Estimates for ideal, clean interfaces

Ag (110)/Cu3Al (021) by ML-estimated r2SCAN+rVV10 => interfacial work of separation 2.62 J m⁻²
In (110)/Ag2O (100) by ML-estimated r2SCAN+rVV10 (remark: this method failed a lab check: work of separation) => interfacial work of separation 1.97 J m⁻²
MnAs (10-11)/rhombohedral MoS2 (0001) by ML-estimated r2SCAN+rVV10 (remark: this method failed a lab check: work of separation) => interfacial work of separation 0.55 J m⁻²
Re (0001)/hexagonal CdS (0001)A by ML-estimated r2SCAN+rVV10 (remark: this method failed a lab check: work of separation) => interfacial work of separation 1.99 J m⁻²
Pt3Te4 (0001)/Pt (111) by ML-estimated r2SCAN+rVV10 => interfacial work of separation 1.98 J m⁻²
TiAl3 (112)/triclinic HfZrO4 (101) [baddeleyite (-101)] by ML-estimated r2SCAN+rVV10 (remark: this method failed a lab check: work of separation) => interfacial work of separation 1.47 J m⁻²
Ta(110) on TiO2(001) (brookite structure) by ML-estimated r2SCAN+rVV10 (remark: this method failed a lab check: a work of adhesion's change between two substrates) => interfacial work of separation 2.64 J m⁻²
ThP (100)/Mg (0001) by ML-estimated r2SCAN+rVV10 => interfacial work of separation 1.11 J m⁻²